1. amorphous Fe67Hf19Ta14 oxide: ML-r2SCAN+rVV10 (remark: a learned potential made the glass) mass density (ρ) 6.79 g cm⁻³
2. Ag60Ga32Si8 glass: ML-r2SCAN+rVV10 (remark: a learned potential made the glass) energy of formation from the elements 0.10 eV/atom
3. face-centered cubic gold, dilute Cd impurity: ML-DFT (r2SCAN) ΔH_sol (elemental solute reference) -0.66 eV
4. amorphous Hf0.62Sc0.15Si0.15Zr0.08O1.925: ML-r2SCAN with HSE06's shift (remark: a learned potential made the glass; this method failed a lab check) predicted Tauc gap 5.52 eV
5. Ge21P3Zr76 glass: ML-DFT (r2SCAN) (remark: a learned potential made the glass) energy of formation from the elements -0.43 eV/atom
6. Ti6Co23Ir2 (P3): ML-DFT (r2SCAN) (remark: without LO-TO splitting) highest-frequency Γ mode without LO–TO splitting 336 cm^-1
7. Ca2SnAsS6O24 (R3, rhombohedral), (01-12) surface: ML-r2SCAN+rVV10 surface energy 0.35 J/m²
8. β-Al0.75Ga1.25O3/β-Al1.5In0.5O3 on β-Al1.5In0.25Ga0.25O3(001): an ML model of a dielectric-dependent hybrid+SOC (remark: this method failed a lab check) conduction band step from β-Al0.75Ga1.25O3 to β-Al1.5In0.5O3 0.11 eV
9. amorphous Zn0.68Ga0.22W0.1O1.31: ML-DFT (r2SCAN) (remark: a learned potential made the glass) DC dielectric constant 13.4
10. NiAl(110)/1L Sb2Te3 junction: ML-r2SCAN+rVV10 with HSE06 band edges (remark: this method failed a lab check) n-SBH -0.26 eV
11. junction between Cd0.0625Mg0.9375S0.5625Se0.125Te0.3125 and Si1−xGex (x = 0.25), pseudomorphic on In0.25Ga0.75As(110): ML-HSE06+SOC (remark: this method failed a lab check) valence band step from Si0.75Ge0.25 to Cd0.0625Mg0.9375S0.5625Se0.125Te0.3125 -1.25 eV
12. junction between In0.3125Ga0.6875As0.3125Sb0.6875 and InAs, pseudomorphic on InAs(001): ML-HSE06+SOC (remark: this method failed a lab check) conduction band step from In0.3125Ga0.6875As0.3125Sb0.6875 to InAs -0.50 eV
13. Mg2RhO2(BO3) (Pbam, orthorhombic): ML-DFT (r2SCAN) κL (avg., isotopically pure, 300 K, r2SCAN-BTE) 20.5 W/(m·K)
14. amorphous Ti38Si32Sc30 oxynitride with 25% N: an ML model of a learned potential mass density (ρ) 3.64 g cm⁻³
15. Ru6ZnAl5 (Immm), (001) surface: ML-DFT (r2SCAN) surface energy 2.39 J/m²
16. cerium scandium iridium oxide CeScIrO6 (R3, rhombohedral): ML-hybrid DFT (HSE06) formation energy -2.36 eV/atom
17. amorphous Sn40Sb13Se37S10: ML-DFT (r2SCAN) (remark: a learned potential made the glass) DC dielectric constant 33.2
18. SrAg5(0001) [P6/mmm] on a HfS2(0001) [P-3m1] substrate: ML-r2SCAN+rVV10 with HSE06 band edges (remark: this method failed a lab check) n-SBH 0.24 eV
19. LiBaB3S6 (Cc, monoclinic): ML-hybrid DFT (HSE06) electronic part of the relative permittivity (εel) 3.82
20. hafnium titanium germanide HfTi2Ge (Cmcm, orthorhombic): ML-DFT (r2SCAN) bulk resistivity at room temperature 44.2 uOhm cm
21. Y-Pt-Ni compound Y2Pt2Ni15 (R-3m, rhombohedral), (11-20) surface: ML-DFT (r2SCAN) surface energy 2.08 J/m²
22. amorphous Ni56Ta14P23Pb7: ML-DFT (r2SCAN) (remark: a learned potential made the glass; the modulus is about 15% above a fully relaxed glass's) elastic modulus 113 GPa
23. AlTaO4 (aluminum tantalate) (P2/c, monoclinic): ML-r2SCANh εs 17.9
24. cadmium nickel oxide Cd2NiO3 (P-3m1, trigonal), (0001) surface: ML-r2SCAN+U IP 5.19 eV
25. Ca4P2Se (I-42d, tetragonal), (116) surface: ML-DFT (r2SCAN) surface energy 0.80 J/m²
26. Na2V3 (C2/c): ML-r2SCAN+rVV10 predicted band gap Eg 0.00 eV
27. BeGeAs2 (I-42d, tetragonal): ML-DFT (r2SCAN) electronic part of the relative permittivity (εel) 11.2
28. Y9C4N2 (P3m1, trigonal): ML-DFT (r2SCAN) formation energy -0.78 eV/atom
29. amorphous Si0.91Na0.09O1.865: ML-r2SCAN with HSE06's shift (remark: a learned potential made the glass; this method failed a lab check) predicted Tauc gap 7.42 eV
30. ZrSiS/1L α-In2Se3 (octahedral In down) junction: ML-r2SCAN+rVV10 unrelaxed separation energy per unit area 0.33 J/m²
31. Be3Sb2 (beryllium antimonide) (P2/m, monoclinic): ML-DFT (r2SCAN) bulk elastic modulus 62 GPa
32. AgCuS(010) [Cmcm]/XeF3(11-1) [P2_1/c]: ML-r2SCAN+rVV10 with HSE06 band edges valence band step from XeF3 to AgCuS 2.73 eV